Estimated by a model fitted to DFT

estimated r2SCAN run on ZrSiO4 [I41/amd], Ni migration by the interstitial mechanism, zircon-type, charge +1 finished: migration barrier = 0.4 eV
ML-estimated HSE06 run on Hf0.5Zr0.5O2 in hafnia's polar orthorhombic form, with Hf and Zr in alternate (001) planes, B on Hf's site next to Si on Zr's site finished: binding energy of the complex formed via B_Hf(0) + Si_Zr(+1) → B_Hf–Si_Zr(+1) = 0.91 eV